Estimated by a model fitted to DFT

We ran ML-predicted DFT (r2SCAN) on I migration by the interstitial mechanism in Sc2O3 (Ia-3) (bixbyite, charge +1) and found that its migration barrier is 1.41 eV.
We ran ML-hybrid DFT (HSE06) on a pair made of Ga-site Sc and Ga-site Sr in wurtzite GaN and found that its pairing energy for neutral pair from neutral constituents (positive means attraction) is 0.06 eV.
When a pair made of an interstitial F atom and interstitial Ga in β-Ga2O3 is calculated with estimated hybrid DFT (HSE06), the pairing energy for neutral pair from neutral constituents (positive means attraction) is 3.68 eV.
We ran ML-predicted DFT (r2SCAN) on migration of the Sc interstitial in hexagonal SiC (P6_3mc) (4H, q = +3) and found that its migration barrier is 2.35 eV.
We ran surrogate hybrid DFT (HSE06) on a pair made of Ga-site Cu and an interstitial Cr atom in cubic GaAs and found that its pairing energy for Cu_{Ga}[-] + Cr_{i}[+] -> (Cu_{Ga}–Cr_{i})[0] (positive means attraction) is 1.31 eV.
We ran ML-predicted DFT (r2SCAN) on migration of the La interstitial in orthorhombic YF3 (Pnma) (orthorhombic, q = +3) and found that its migration barrier is 2.01 eV.
We ran ML-hybrid DFT (HSE06) on Na on Zr's site next to W on Zr's site in monoclinic ZrO2 (P21/c) and found that its pairing energy for Na_{Zr}[3-] + W_{Zr}[2+] -> (Na_{Zr}–W_{Zr})[-] (positive means attraction) is 1.61 eV.
When a pair made of Ti-site La and an interstitial Cu atom in rutile TiO2 is calculated with estimated hybrid DFT (HSE06) (remark: shallow levels aren't counted), the E(+/0) - E_VBM is 1.76 eV.
We ran ML-estimated hybrid DFT (HSE06) on a pair made of W-site Ge and W-site Re in 2H-WSe2 and found that its pairing energy for neutral pair from neutral constituents (positive means attraction) is 1.05 eV.
When O on Hf's site next to a vacancy of O in HfO2 (Pca21) is calculated with estimated hybrid DFT (HSE06), the pairing energy for O_{Hf}[3-] + V_{O}[0] -> (O_{Hf}–V_{O})[3-] (positive means attraction) is 2.27 eV.
We ran surrogate hybrid DFT (HSE06) on a pair made of P-site C and In-site Nb in zinc blende InP (F-43m) (remark: shallow levels aren't counted) and found that its E(+/0) - E_VBM is 1.12 eV.
When Sn migration by the vacancy mechanism in TiC (Fm-3m) (rock-salt, on Ti's site, paired with a vacancy of Ti) is calculated with ML-predicted DFT (r2SCAN), the migration barrier is 5.24 eV.